Surrogate-model predictions

1. 4H-SiC, In at a site normally held by C and Ge occupying one C site on neighbouring sites: surrogate HSE06 association energy for Ge_C(0) + In_C(+1) → Ge_C–In_C(+1) 0.35 eV
2. monoclinic HfO2, one Mn atom in an interstitial position next to La substituting for Hf: estimated HSE06 (remark: shallow levels aren't counted) CBM-referenced depth of ε(+3/+2) 4.04 eV